Surrogate-model predictions for possibly hypothetical materials (not calculations).

| crystal | space group | functional | result |
|---|---|---|---|
| Ti2C | R-3m | ML-r2SCAN | plasma energy 3.47 eV |
| Cu5TaTi6 | Immm | ML-r2SCAN | plasma energy 2.65 eV |
| Cr3InPd15W | I4 | ML-r2SCAN | plasma energy 2.52 eV |
| Sn6In4HoBa6 | P-4m2 | ML-r2SCAN | plasma energy 1.89 eV |
| ZnAgAu | Pna2_1 | ML-r2SCAN | plasma energy 7.41 eV |
| Ga2AuCu6 | Immm | ML-r2SCAN | plasma energy 6.71 eV |
| Mn6V5Nb | Cmmm | ML-r2SCAN | plasma energy 4.30 eV |
| PtLa3Ba | P6_3/mmc | ML-r2SCAN | plasma energy 2.06 eV |
| Ru3CrP2 | P4/mmm | ML-r2SCAN | plasma energy 3.76 eV |
| CoFe6ZnV4Ti4 | P1 | ML-r2SCAN | plasma energy 2.82 eV |
| Cu5Pd5Ca2 | Pmmm | ML-r2SCAN | plasma energy 4.67 eV |
| TaHgRu2O8 | P-3m1 | ML-r2SCAN+rVV10 | plasma energy 1.45 eV |
| Au4PdSr | Pmm2 | ML-r2SCAN | plasma energy 4.71 eV |
| In5Zn3Sr2 | Ibam | ML-r2SCAN | plasma energy 4.81 eV |
| TiWAs4 | Cm | ML-r2SCAN | plasma energy 1.02 eV |
| RhZnLi2O4 | P2/m | ML-r2SCAN | plasma energy 1.42 eV |
| Mg2Mn3Cd2Cu2As12 | P-6m2 | ML-r2SCAN+rVV10 | plasma energy 2.86 eV |
| Rh2Si | Fm-3m | ML-r2SCAN | plasma energy 8.18 eV |
| HfMnP | P-62m | ML-r2SCAN | plasma energy 2.37 eV |
| Nb10C7 | C2/m | ML-r2SCAN | plasma energy 2.58 eV |
| Cu2In2ScYLa2 | P4mm | ML-r2SCAN | plasma energy 3.13 eV |
| Mg2Sb | I4_1/amd | ML-r2SCAN | plasma energy 3.23 eV |
| Cu7SbTe2 | P31m | ML-r2SCAN | plasma energy 3.77 eV |
| Ti8VIn2 | P312 | ML-r2SCAN | plasma energy 1.45 eV |
| ZrAu2Te3 | P2_1/m | ML-r2SCAN, from the Fermi surface | average plasma frequency 0.89 eV |
| Mo2Nb3Ti3N5 | P-3m1 | ML-r2SCAN | plasma energy 3.86 eV |
| MgZn2Al6 | C2/m | ML-r2SCAN | plasma energy 9.28 eV |
| Au4NiCu2Hf | P2/m | ML-r2SCAN | plasma energy 4.46 eV |
| Ga3Pt4LiY2 | P-4m2 | ML-r2SCAN | plasma energy 4.20 eV |
| KSc2PaS4 | R-3m | ML-r2SCAN+rVV10 | plasma energy 2.17 eV |
| Ga2Cu4Zr2B | I4/mmm | ML-r2SCAN | plasma energy 4.21 eV |
| Zn2ZrMgC4 | P2/m | ML-r2SCAN | plasma energy 3.99 eV |